Approximate values from a learned model for real and hypothetical materials.

1. Pm-3m CsBr(110) on P63/mmc BN(0001): ML-r²SCAN+rVV10 with HSE06 band edges valence band step from BN to CsBr 0.7 eV
2. InTaO₄(11-1)/TiO₂(112) (I4₁/amd) junction: ML-r²SCAN+rVV10 with HSE06 band edges valence band step from TiO₂ to InTaO₄ -0.2 eV
3. Fm-3m CsH(100) on Fm-3m BaO(100): ML-r²SCAN+rVV10 with HSE06 band edges valence band step from BaO to CsH 0.0 eV
4. LaInO₃(100)/cubic C(100) junction, coincidence cell 3: ML-r²SCAN+rVV10 with HSE06 band edges valence band step from C to LaInO₃ -2.0 eV
5. rhombohedral MoS₂(0001)/SrS(100) junction: ML-r²SCAN+rVV10 with HSE06 band edges valence band step from SrS to MoS₂ -0.2 eV
6. YAlO₃(100)/AlP(110) junction: ML-r²SCAN+rVV10 with HSE06 band edges valence band step from AlP to YAlO₃ -3.1 eV
7. SrMg₂As₂(10-11)/CuBS₂(101) junction: ML-r²SCAN+rVV10 with HSE06 band edges valence band step from CuBS₂ to SrMg₂As₂ 0.6 eV
8. YAlO₃(110)/GeSe(100) junction: ML-r²SCAN+rVV10 with HSE06 band edges valence band step from GeSe to YAlO₃ -3.3 eV
9. P63/mmc K3P(0001) on F-43m BAs(110), fit 3: ML-r²SCAN+rVV10 with HSE06 band edges valence band step from BAs to K₃P 0.5 eV
10. SrIn₂P₂(0001)/Sb₂Te₃(0001) junction: ML-r²SCAN+rVV10 with HSE06 band edges valence band step from Sb₂Te₃ to SrIn₂P₂ 0.2 eV
11. Na₂PtO₂(001)/ZnSnP₂(110) junction: ML-r²SCAN+rVV10 with HSE06 band edges valence band step from ZnSnP₂ to Na₂PtO₂ 0.3 eV
12. Na₃OCl(110)/Li₂PdO₂(001) junction: ML-r²SCAN+rVV10 with HSE06 band edges valence band step from Li₂PdO₂ to Na₃OCl -0.3 eV
13. Cmcm CsCuO(110) on I-42d CuBSe2(101): ML-r²SCAN+rVV10 with HSE06 band edges valence band step from CuBSe₂ to CsCuO 0.8 eV
14. tetragonal PbTiO₃(100)/CsS(010) junction: ML-r²SCAN+rVV10 with HSE06 band edges valence band step from CsS to PbTiO₃ -1.4 eV
15. F-43m BP(110) on Pnnm FeSe2(010): ML-r²SCAN+rVV10 with HSE06 band edges valence band step from FeSe₂ to BP 0.0 eV
16. LuVO₄(100)/trigonal La₂O₃(0001) junction: ML-r²SCAN+rVV10 with HSE06 band edges valence band step from La₂O₃ to LuVO₄ -1.4 eV